Machine-learning estimates, not calculations

| Compound | Space group | System | Functional | Remark | Result |
|---|---|---|---|---|---|
| wurtzite gallium mononitride | - | As_Ga-Na_Ga pair | ML-predicted HSE06 | shallow levels aren't counted | (+/0) charge transition level above the VBM 0.45 eV |
| zinc-blende Si0.5Ge0.5 | - | P_Si-S_Si pair, chemically ordered alloy | estimated HSE06 | shallow levels aren't counted | (2+/+) charge transition level above the VBM 0.35 eV |
| hexagonal boron nitride | - | Al_B-O_i pair | surrogate HSE06 | shallow levels aren't counted | (0/2-) charge transition level above the VBM 3.12 eV |
| InGaZnO4 (indium gallium zinc oxide) | P2/m, No. 10 | Ba_Ga-V_O pair, chemically ordered alloy | surrogate HSE06 | shallow levels aren't counted | (2+/+) charge transition level above the VBM 0.52 eV |
| hexagonal La2O3 | P-3m1 | interstitial K next to interstitial vanadium (V, which isn't a vacancy) | estimated HSE06 | shallow levels aren't counted | (3+/2+) charge transition level above the VBM 3.13 eV |
| w-aluminium nitride | - | Mg_Al-Mo_Al pair | ML-predicted HSE06 | shallow levels aren't counted | (+/0) charge transition level above the VBM 2.42 eV |
| diamond-cubic Ge | Fd-3m | O on Ge's site next to Sn on Ge's site | ML-predicted HSE06 | shallow levels aren't counted | (0/-) charge transition level above the VBM 0.69 eV |
| 4H-carborundum | - | In_C-Zr_C pair | ML-HSE06 | shallow levels aren't counted | (3+/2+) charge transition level above the VBM 0.49 eV |
| monoclinic gallia | - | Be_Ga-Na_i pair | surrogate HSE06 | shallow levels aren't counted | (+/0) charge transition level above the VBM 0.61 eV |
| cubic Sc2O3 | Ia-3 | C on O's site next to Ge on Sc's site | estimated HSE06 | shallow levels aren't counted | (+/-) charge transition level above the VBM 3.13 eV |
| MgO | Fm-3m | Be on Mg's site next to interstitial H | ML-HSE06 | shallow levels aren't counted | (+/-) charge transition level above the VBM 4.65 eV |
| C | Fd-3m | Sn on C's site next to W on C's site | ML-predicted HSE06 | shallow levels aren't counted | (2+/+) charge transition level above the VBM 2.3 eV |